Estimates, from a fitted model

For each compound: ML-estimated melting point [K]; ML-estimated highest phonon frequency [meV]
Mg0.24Tm0.001Mo1.759O4 1620, 101
tetragonal Si2Pd (No. 139) 1160, 44.3
Fe0.95S0.05O0.95 1554, 64.0